Surrogate-model predictions

We ran surrogate DFT (r2SCAN) on interstitial calcium diffusion in bulk 2H-MoS2 (+2 charge state) and found that its migration barrier is 1.39 eV.